Surrogate-model predictions

Q: What does ML-r²SCAN+rVV10 give for the WB (110) (α-MoB type)–Mg (0001) interface (remark: this method has passed no lab check, and failed one on pairs that react)?
A: The ideal work of separation (W$_{sep}$) is 2.45 J/m2.

Task: estimate the ML-r²SCAN+rVV10 result for a film of hexagonal MoSe$_{2}$ (0001) on rhombohedral AlF$_{3}$ (10$\bar{1}$1).
Answer: separation work 0.19 J/m2

Q: What does ML-r²SCAN+rVV10 give for a film of rhombohedral InF$_{3}$ (0001) on hexagonal BaAgP (0001)?
A: The separation work is 1.2 J/m2.

Task: estimate the ML-r²SCAN+rVV10 result for a film of hexagonal MnTe (0001) on hexagonal MoS$_{2}$ (0001).
Answer: separation work 0.21 J/m2

Task: estimate the ML-r²SCAN+rVV10 result for a film of monoclinic VS$_{4}$ (010) on orthorhombic Ag$_{2}$SO$_{4}$ (111).
Answer: separation work 0.56 J/m2

Q: What does ML-r²SCAN+rVV10 give for a film of trigonal Sc$_{2}$C (0001) on orthorhombic YGe (010)?
A: The separation work is 2.64 J/m2.

Q: What does ML-r²SCAN+rVV10 give for a film of C15 LuIr$_{2}$ (111) on cubic CoSi (111)?
A: The separation work is 4.03 J/m2.

Q: What does ML-r²SCAN+rVV10 give for the TiSi$_{2}$ (111) (C49 structure)–Ca (111) interface (remark: this method has passed no lab check, and failed one on pairs that react)?
A: The ideal work of separation (W$_{sep}$) is 2.25 J/m2.

Task: estimate the ML-r²SCAN+rVV10 result for the BiOCl (001) (matlockite type)–Cd (0001) interface (remark: this method failed a lab check: a work of adhesion's change between two substrates).
Answer: ideal work of separation (W$_{sep}$) 0.36 J/m2

Task: estimate the ML-r²SCAN+rVV10 result for a film of hexagonal Tm (10$\bar{1}$0) on orthorhombic Rh$_{2}$O$_{3}$ (010) (remark: this method failed a lab check: work of separation).
Answer: separation work 5.66 J/m2

Q: What does ML-r²SCAN+rVV10 give for the Mg-terminated KMgF$_{3}$ (001) (cubic perovskite type)–Ba (110) interface (remark: this method failed a lab check: a work of adhesion's change between two substrates)?
A: The ideal work of separation (W$_{sep}$) is 0.53 J/m2.

Q: What does ML-r²SCAN+rVV10 give for I4/mmm In(110) on Fd-3m Ge(110) (remark: this method failed a lab check: work of separation)?
A: The separation work is 1.58 J/m2.

Q: What does ML-r²SCAN+rVV10 give for a film of orthorhombic Cu$_{2}$GeTe$_{3}$ (010) on tetragonal Bi$_{2}$O$_{2}$Se (101) (remark: this method failed a lab check: work of separation)?
A: The separation work is 0.32 J/m2.

Task: estimate the ML-r²SCAN+rVV10 result for a film of α-V$_{3}$S (100) on orthorhombic RuGa$_{2}$ (010) (remark: this method failed a lab check: work of separation).
Answer: separation work 3.12 J/m2

Task: estimate the ML-r²SCAN+rVV10 result for a film of perovskite LaRhO$_{3}$ (001) on rhombohedral SrCN$_{2}$ (01$\bar{1}$2).
Answer: separation work 1.53 J/m2

Task: estimate the ML-r²SCAN+rVV10 result for a film of fcc Au (110) on chalcopyrite MgGeAs$_{2}$ (100) (remark: this method failed a lab check: work of separation).
Answer: separation work 1.67 J/m2

Task: estimate the ML-r²SCAN+rVV10 result for a film of monoclinic Ga$_{2}$O$_{3}$ (100) on cubic CoO (100).
Answer: separation work 2.17 J/m2

Task: estimate the ML-r²SCAN+rVV10 result for a film of hexagonal ZnO (11$\bar{2}$0) on rhombohedral CaPdF$_{6}$ (01$\bar{1}$2).
Answer: separation work 1.01 J/m2

Task: estimate the ML-r²SCAN+rVV10 result for Fm-3m SrO(100) on P-4m2 HgCdTe2(112) [zincblende (110)].
Answer: separation work 0.38 J/m2

Q: What does ML-r²SCAN+rVV10 give for a film of cubic YPd$_{3}$ (100) on cubic NaBr (100) (remark: this method failed a lab check: work of separation)?
A: The separation work is 0.91 J/m2.

Task: estimate the ML-r²SCAN+rVV10 result for Fd-3m NdPt2(110) on P6/mmm NbAu2(10-10).
Answer: separation work 4.05 J/m2

Task: estimate the ML-r²SCAN+rVV10 result for a film of orthorhombic Zn$_{2}$SnO$_{4}$ (001) [spinel (100)] on cubic CuI (100).
Answer: separation work 0.94 J/m2

Q: What does ML-r²SCAN+rVV10 give for a film of monoclinic Ta$_{2}$Te$_{3}$ (20$\bar{1}$) on cubic Nb$_{3}$Pt (100)?
A: The separation work is 1.69 J/m2.

Task: estimate the ML-r²SCAN+rVV10 result for a film of cubic ZrOS (100) on cubic SrTiO$_{3}$ (110).
Answer: separation work 1.78 J/m2

Q: What does ML-r²SCAN+rVV10 give for a film of tetragonal HfO$_{2}$ (101) on rhombohedral BaNiF$_{6}$ (11$\bar{2}$0)?
A: The separation work is 0.74 J/m2.

Task: estimate the ML-r²SCAN+rVV10 result for a film of hexagonal Tm (10$\bar{1}$0) on tetragonal TiAl (110).
Answer: separation work 2.53 J/m2

Q: What does ML-r²SCAN+rVV10 give for a film of cubic Cu$_{3}$NbS$_{4}$ (100) on cubic AlP (100)?
A: The separation work is 1.43 J/m2.

Q: What does ML-r²SCAN+rVV10 give for a film of hexagonal AlN (10$\bar{1}$0) on pyrochlore La$_{2}$Zr$_{2}$O$_{7}$ (110)?
A: The separation work is 1.29 J/m2.

Q: What does ML-r²SCAN+rVV10 give for a film of tetragonal NbPd$_{3}$ (112) on hexagonal Pm (0001)?
A: The separation work is 3.38 J/m2.

Q: What does ML-r²SCAN+rVV10 give for a film of orthorhombic Co$_{2}$Si (001) on L12 ThRh$_{3}$ (110)?
A: The separation work is 4.46 J/m2.

Task: estimate the ML-r²SCAN+rVV10 result for a film of tetragonal Ti$_{2}$N (111) on trigonal SrMg$_{2}$Sb$_{2}$ (10$\bar{1}$1) (remark: this method failed a lab check: work of separation).
Answer: separation work 1.45 J/m2

Task: estimate the ML-r²SCAN+rVV10 result for a film of tetragonal CuAl$_{2}$ (211) on cubic Pd$_{16}$S$_{7}$ (110).
Answer: separation work 3.45 J/m2